Rough figures, taken from calculations and perturbed at random

[approximate HSE06] tetragonal SrTiO3 (I4/mcm), Al on Ti's site next to F on O's site (remark: sensitive to the host's soft mode; the perfect host can distort, which the reference lacks): binding energy of the complex formed via Al_Ti(-1) + F_O(+1) → Al_Ti–F_O(0) = 0.17 eV
[approximate HSE06] zinc-blende GaP, O occupying one P site next to substitutional Mg on the Ga site: defect-pair binding energy for Mg_Ga(-1) + O_P(0) → Mg_Ga–O_P(-1) = 1.38 eV
[approximate HSE06] β-Ga2O3, Ti on the Ga sublattice directly beside the Ge_Ga substitutional defect: energy gain upon Ge_Ga(+1) + Ti_Ga(0) → Ge_Ga–Ti_Ga(+1) = 0.27 eV
[approximate HSE06] bixbyite Y2O3, Si_Y substitutional defect as a nearest neighbour of the Si_Y substitutional defect: binding energy (attraction positive) for Si_Y(+1) + Si_Y(+1) → Si_Y–Si_Y(+2) = 1.06 eV
[approximate HSE06] diamond cubic Si (Fd-3m), nearest-neighbor pair of Ge on the Si site and Ge at a Si site: binding energy (positive if they attract) (Ge_Si(0) + Ge_Si(0) → Ge_Si–Ge_Si(0)) = -0.01 eV
[approximate HSE06] 4H-SiC (P63mc), Mg_Si-V_Si pair (remark: Mg_Si–v_Si can rearrange into a lower defect; v_Si can rearrange into a lower defect): complex binding energy with E_F at the valence band's top = 1.27 eV
[approximate HSE06] θ-Al2O3, substitutional Si on the Al site directly beside N occupying one O site: defect-pair binding energy for N_O(+1) + Si_Al(+1) → N_O–Si_Al(+2) = 0.01 eV
[approximate HSE06] ferroelectric orthorhombic HfO2, C_O-Mg_Hf pair (remark: the host may rearrange around C_O(+4)): binding energy associated with C_O(+4) + Mg_Hf(-2) → C_O–Mg_Hf(+2) = 3.17 eV
[approximate HSE06] hexagonal GaN, complex of substitutional In on the Ga sublattice and In substituting for Ga: neutral complex dissociation energy = -0.46 eV
[approximate HSE06] zinc-blende AlAs, substitutional Si on the Al sublattice beside substitutional O on the As sublattice: binding energy (positive if they attract) (Fermi level at the valence band's top) = -0.66 eV
[approximate HSE06] monoclinic ZrO2 (P21/c), complex of nitrogen in place of one oxygen atom and a fluorine atom at an interstitial site (remark: N_O–F_i can rearrange into a lower defect; F_i can rearrange into a lower defect): binding energy (positive if they attract) (Fermi level at the conduction band's bottom) = -0.16 eV
[approximate HSE06] ZB InP, P substituting for In paired with the Si_In substitutional defect at nearest-neighbour distance: binding energy (attraction positive) for P_In(0) + Si_In(+1) → P_In–Si_In(+1) = 0.26 eV
[approximate HSE06] zinc-blende GaAs, zinc replacing a gallium atom paired with a gallium vacancy (remark: Zn_Ga–v_Ga can rearrange into a lower defect; v_Ga can rearrange into a lower defect): binding energy (positive if they attract) (Zn_Ga(-1) + v_Ga(-3) → Zn_Ga–v_Ga(-4)) = -0.95 eV
[approximate HSE06] wurtzite AlN (P63mc), Be on Al's site next to Sc on Al's site: reaction energy gain for Be_Al(0) + Sc_Al(0) + h⁺ → Be_Al–Sc_Al(+1) = 0.21 eV
[approximate HSE06] alpha-quartz SiO2 (P3221), nearest-neighbor pair of S substituting for O and a Mg atom occupying a Si site (remark: the host may rearrange around Mg_Si(0)): neutral complex dissociation energy = 4.42 eV
[approximate HSE06] zinc-blende SiGe, Sn on Ge's site next to a vacancy of Si, an ordered alloy (remark: Sn_Ge(0) can rearrange into a lower defect): binding energy of the pair in charge state -2 = 1.09 eV
[approximate HSE06] rutile SnO2, complex of one N atom in place of a host O atom and Zn on the Sn sublattice at nearest-neighbour separation: binding energy for N_O(0) + Zn_Sn(0) → N_O–Zn_Sn(0) = 2.2 eV
[approximate HSE06] crystalline InGaZnO4, with Ga and Zn ordered in rows, complex of Sn substituting for In and a V_In vacancy: binding energy of the -1 complex = 0.66 eV
[approximate HSE06] wurtzite ZnO, Al_Zn-V_Zn pair: pair binding energy (Al_Zn(+1) + v_Zn(0) → Al_Zn–v_Zn(+1)) = 0.97 eV
[approximate HSE06] cubic BN, vacant N site next to the H interstitial (remark: v_N–H_i(-1) can rearrange into a lower defect; v_N–H_i can rearrange into a lower defect; v_N can rearrange into a lower defect): binding energy (positive if they attract) (v_N(0) + H_i(-1) → v_N–H_i(-1)) = 3.97 eV
[approximate HSE06] rhombohedral LaAlO3 (R-3c), Hf in place of one Al atom next to a vacant La site: energy released by the reaction Hf_Al(+1) + v_La(-2) → Hf_Al–v_La(-1) = 1.25 eV
[approximate HSE06] bulk 2H-WSe2, P in place of one Se atom beside substitutional O on the Se sublattice: charge-neutral pair binding energy = 0.28 eV
[approximate HSE06] diamond-cubic Ge (Fd-3m), Ga on Ge's site next to a vacancy of Ge: binding energy (positive if they attract) (Ga_Ge(-1) + v_Ge(-1) → Ga_Ge–v_Ge(-2)) = 0.41 eV
[approximate HSE06] α-quartz GeO2, Al substituting for Ge in the first coordination shell of a single Si atom replacing Ge: binding energy in the neutral charge state = 0.17 eV